Estimated by a model fitted to DFT

{"compound": "cubic CdSe(110) on cubic HfO2(110)", "method": "ML-predicted r2SCAN+rVV10", "work of interfacial separation [J m-2]": 0.75}
{"compound": "rhombohedral CuAlO2(11-20) on cubic Xe(111)", "method": "ML-predicted r2SCAN+rVV10", "work of interfacial separation [J m-2]": 0.24}
{"compound": "Cmce Ba2PdF6(100) on P4/nmm LaOBr(001)", "method": "ML-predicted r2SCAN+rVV10", "work of interfacial separation [J m-2]": 0.91}
{"compound": "Cmc21 Rb2S3(010) on Fm-3m PbTe(100)", "method": "ML-predicted r2SCAN+rVV10", "work of interfacial separation [J m-2]": 0.37}
{"compound": "cubic RuAl(100) on tetragonal LuVO4(110)", "method": "ML-predicted r2SCAN+rVV10", "remark": "this method failed a lab check: work of separation", "work of interfacial separation [J m-2]": 1.7}
{"compound": "Im-3m Li(100) on Fd-3m LaRh2(100)", "method": "ML-predicted r2SCAN+rVV10", "work of interfacial separation [J m-2]": 2.07}
{"compound": "Pm-3m HoTl(110) on P42/mnm IrO2(110)", "method": "ML-predicted r2SCAN+rVV10", "work of interfacial separation [J m-2]": 4.21}
{"compound": "cubic Ca(110) on hexagonal YB2(10-11)", "method": "ML-predicted r2SCAN+rVV10", "work of interfacial separation [J m-2]": 1.69}
{"compound": "P63/mmc NiAs(10-11) on P63mc AlN(10-10)", "method": "ML-predicted r2SCAN+rVV10", "remark": "this method failed a lab check: work of separation", "work of interfacial separation [J m-2]": 1.85}
{"compound": "P63/mmc Ta4AlC3(0001) on I-42d CdGeAs2(100)", "method": "ML-predicted r2SCAN+rVV10", "remark": "this method failed a lab check: work of separation", "work of interfacial separation [J m-2]": 2.97}
{"compound": "trigonal ZrSe2(0001) on trigonal CaMg2As2(10-11)", "method": "ML-predicted r2SCAN+rVV10", "work of interfacial separation [J m-2]": 0.46}
{"compound": "orthorhombic AuSn4(001) on rhombohedral Ni3C(01-12)", "method": "ML-predicted r2SCAN+rVV10", "work of interfacial separation [J m-2]": 3.15}